Estimates for ideal, clean interfaces

formula, functional, remark, W_sep [J/m²]
P63/mmc AlTi4N3(0001) on Pm-3m LaSn3(111), estimated r²SCAN+rVV10, -, 3.2
Ga-terminated Ti2GaC (0001) (211 MAX structure)/Zn (0001) interface, estimated r²SCAN+rVV10, "this method has passed no lab check, and failed one on pairs that react", 1.7
Td-TaIrTe4 (001) on top of hexagonal LaGa2 (10-11), estimated r²SCAN+rVV10, -, 0.8
TiO2 (001) (brookite structure)/La (001) interface, estimated r²SCAN+rVV10, this method failed a lab check: a work of adhesion's change between two substrates, 2.1
rock-salt LiH (100) on top of SnSe (010) (Cmcm), estimated r²SCAN+rVV10, -, 0.3
B2 TiRe (100) on top of cubic SiC2N4 (100), estimated r²SCAN+rVV10, this method failed a lab check: work of separation, 2.2
tetragonal ZrH2 (112) on top of monoclinic LaVO4 (001), estimated r²SCAN+rVV10, this method failed a lab check: work of separation, 1.5
Pt(111) on B-ended YB2(0001) (aluminium diboride structure), estimated r²SCAN+rVV10, "this method has passed no lab check, and failed one on pairs that react", 5
Pnnm NiSb2(101) on Pm-3m HfIr3(100), estimated r²SCAN+rVV10, -, 3.3
hexagonal MnAs (10-10) on top of tetragonal TiSb2 (112), estimated r²SCAN+rVV10, -, 1.6
tetragonal InBi (001) on top of hexagonal Pt2Si3 (0001), estimated r²SCAN+rVV10, -, 1.5
c-BN (110) on top of trigonal SrSb2O6 (10-11), estimated r²SCAN+rVV10, -, 1.9